Surrogate-model predictions

Task: estimate the ML-DFT-HSE06 result for Ti on Ga's site next to interstitial Na in zinc-blende GaSb (F-43m).
Answer: binding energy (positive if they attract) (Ti_Ga(+1) + Na_i(+1) + 2 e⁻ → Ti_Ga–Na_i(0)) 0.08 eV